Surrogate-model predictions

* zircon (ZrSiO4), silicon vacancy beside arsenic at an oxygen site: ML-estimated HSE06 (remark: shallow levels aren't counted) transition level above valence band (+3/+1) 1.99 eV
* InGaZnO4 [P2/m], Be on In's site next to interstitial Li, an ordered alloy: estimated HSE06 (remark: shallow levels aren't counted) +1/0 thermodynamic level (from VBM) 0.39 eV